These calculated values have been blurred a little, so none is exact

[approximate HSE06] monoclinic HfO2 in P21/c, monoclinic, Al_{Hf}-Vac_{O}: trap level Et − Ev (2+/1+) = 0.41 eV